titanium niobium iron silicide (TiNbFe₆Si₈) (No. 143) by ML-DFT-PBEsol → ferromagnetic stabilization energy relative to the lowest competing magnetic order -1 meV per magnetic atom
Cr-Pt-Cu compound CrPt₆Cu (No. 123) by ML-DFT (r2SCAN) → colour parameter L* 86.5
sodium scandium titanium sulfide (Na₃Sc₃TiS₈) (No. 166) by ML-r2SCAN shifted to the HSE06 gap → index of refraction at 589 nm for light polarized perpendicular to the c-axis 3.02
As₃OSbSr₃ (No. 62) by ML-r2SCAN+rVV10 and r2SCAN → frequency of the strongest IR mode 444 cm-1